TaRu (101) (P4/mmm) grown on YPO<sub>4</sub> (100) (I4<sub>1</sub>/amd), lattice match 2 | ML-r2SCAN+rVV10 (remark: this method failed a lab check) | work of separation: 1.37 J/m²